Neural-network predictions.

LaYCoAg16Ge2O2 in P-42m / ML-r²SCAN / hyperbolic bandwidth: 0.000 eV
YbPtSn2 in Cmcm / ML-r²SCAN / hyperbolic bandwidth: 0.000 eV
CrV12Ge3 in Pmmm / ML-r²SCAN / hyperbolic bandwidth: 0.000 eV
GaCuFe in P63/mmc / ML-r²SCAN / hyperbolic bandwidth: 0.000 eV
Cu2LaSi in R-3m / ML-r²SCAN / hyperbolic bandwidth: 0.000 eV
CaAgIr2Al in I-4m2 / ML-r²SCAN / hyperbolic bandwidth: 0.000 eV
AuY3Te in P21/m / ML-r2SCAN+rVV10 / hyperbolic bandwidth: 0.000 eV
PtRu3Mg2Si4 in P-4m2 / ML-r²SCAN / hyperbolic bandwidth: 0.000 eV
ScVB4Mo7 in Amm2 / ML-r²SCAN / hyperbolic bandwidth: 0.000 eV
Co3B2 in P-1 / ML-r²SCAN / hyperbolic bandwidth: 0.000 eV
terbium monoselenide (TbSe) in Cmcm / ML-r2SCAN+rVV10 / hyperbolic bandwidth: 0.023 eV
Ni2In3Zn3La7Ge9 in R-3m / ML-r²SCAN / hyperbolic bandwidth: 0.000 eV
Zr3Te4 in Cmmm / ML-r²SCAN / hyperbolic bandwidth: 0.000 eV
YRh6Sn in P4/mmm / ML-r²SCAN / hyperbolic bandwidth: 0.000 eV
GaIr2Co5 in Amm2 / ML-r²SCAN / hyperbolic bandwidth: 0.000 eV
Rh2YB2 in Immm / ML-r²SCAN / hyperbolic bandwidth: 0.000 eV